Estimates from a network trained on simulations for known or invented materials (not calculations)

ML-r2SCAN+rVV10 predicts that the Ba<sub>2</sub>PtAl (0001) surface (space group R3m, #160) has a surface formation energy of 0.26 J m⁻². ML-r²SCAN predicts that SrLaZn10 (space group Pmmm) has an unscreened plasma frequency of 4.69 eV. ML-PBEsol + SOC gives Ba5Al5Pb (space group P-6m2) a bulk resistivity at room temperature of 85 μΩ·cm. ML-r²SCAN predicts that Ho8ZrTi3S6O14 (space group I41/amd) (remark: without LO-TO splitting) has an ω<sub>max</sub>(Γ) of 813 1/cm. ML-r2SCAN+rVV10 gives the Sr<sub>4</sub>Sb<sub>2</sub>Te (102) surface (space group I-42d, #122) (from the bulk band edges) an IP of 3.72 eV. ML-r²SCAN predicts that a neutral O vacancy in Ba<sub>3</sub>SrHf<sub>2</sub>Fe<sub>2</sub>O<sub>12</sub> (space group I4<sub>1</sub>22, #98) (in the oxygen-rich limit) has a formation enthalpy of 1.27 eV. ML-r²SCAN predicts that a neutral W vacancy in Ta<sub>5</sub>VW<sub>6</sub> (space group Immm, #71) (in the tungsten-rich limit) has a formation enthalpy of 3.34 eV. ML-r2SCAN+rVV10 predicts that amorphous Ge33As63Te4 (remark: a learned potential made the glass) has a mass density (ρ) of 5.01 g cm⁻³.